Learned estimates of DFT results for possibly hypothetical materials.

Crystal; Space group; Theory; Formation energy per atom [eV per atom]
Zr4Ag5B6PtAu; R3; ML-r2SCAN meta-GGA; -0.48
ZnMn2C; P-3; ML-r2SCAN meta-GGA; -0.05
In2Te; P4/nmm; ML-r2SCAN+rVV10; -0.23
Zr4Co3Ge12Pt; I4/m; ML-r2SCAN meta-GGA; -0.41
IrZn2TaSr8O14; P2_1/m; ML-r2SCAN meta-GGA; -2.68
MgH2Se2O6; P2_1/c; ML-r2SCAN meta-GGA; -1.31
YTaB4; I-4; ML-r2SCAN+rVV10; -0.69
Zn4Ir2La; P4_2/mnm; ML-r2SCAN meta-GGA; -0.47